Machine-learning estimates, not calculations

{"compound": "rhombohedral MoB2(01-12) on top of tetragonal Ba2SnO4(001)", "method": "ML-predicted r²SCAN+rVV10", "remark": "this method failed a lab check: work of separation", "work of separation [J/m²]": 1.1}